These calculated values have been blurred a little, so none is exact

approximate HSE06 gives substitutional germanium on the zirconium sublattice beside calcium on the zirconium site in monoclinic ZrO2 (space group P21/c) (remark: the host may rearrange around Ca_Zr–Ge_Zr(0); the host may rearrange around Ca_Zr(0)) a binding energy (positive if they attract) (between neutral defects) of 0.91 eV.

approximate HSE06 predicts that a single Ca atom replacing Ga next to Fe on the Ga sublattice in β-Ga2O3 (space group C2/m) has an association energy for Ca_Ga(0) + Fe_Ga(+1) → Ca_Ga–Fe_Ga(+1) of 0.43 eV.